# A fitted model's guesses (not first-principles results)

V3Pt on AlSb(001) / ML-r²SCAN with HSE06 band edges (remark: this method failed a lab check) / electron barrier 1.1 eV
CH4MoN2O4 (P2/c) / ML-r²SCAN+rVV10 / mean lattice thermal conductivity with one isotope of each element at 300 K by the Boltzmann equation in r2SCAN 2.0 W/(m K)
melt-quenched amorphous InHfGeOx (In:Hf:Ge = 51:31:18) / ML-r²SCAN+rVV10 (remark: a learned potential made the glass) / Young's modulus 111 GPa
Pt2Si (100) [I4/mmm] contact on SrTiO3 (100) [Pm-3m] / ML-r²SCAN+rVV10 with HSE06 band edges (remark: this method failed a lab check) / electron barrier 0.6 eV
melt-quenched amorphous Si-Mg-O-N (cation ratio Si:Mg = 89:11, N/(N+O) = 0.29) / ML-r²SCAN (remark: a learned potential made the glass) / formation energy -2.3 eV/atom
Li2Ca3(SeO3)4 (P-1) / ML-r²SCAN / hole mass 7 m_e
melt-quenched amorphous zinc phosphorus oxide (P/(Zn+P) = 0.16) / ML-r²SCAN+rVV10 (remark: a learned potential made the glass) / density 4.9 g/cm³
Y2LuPa3Mn3Al6Si (P4mm) / ML-r²SCAN, quasi-harmonic to first order / mean linear thermal expansion at 300 K by r2SCAN 11 10⁻⁶/K
melt-quenched amorphous Ga–Si–B (3 at.% Ga, 78 at.% Si and 19 at.% B, 2.630 g/cc) / ML-r²SCAN+rVV10 (remark: a learned potential made the glass) / formation energy 0.3 eV/atom
P21/c MoO2(10-1) on P-3m1 MgAl2C2(0001) / ML-r²SCAN+rVV10 (remark: this method failed a lab check) / work of separation 1.5 J/m²
Li5SbP2O10 (P21) / ML-r²SCAN+rVV10 / shear modulus 41 GPa
Cu host with O solute at T = 600 K / ML-r²SCAN / free energy of segregation to grain boundaries -0.8 eV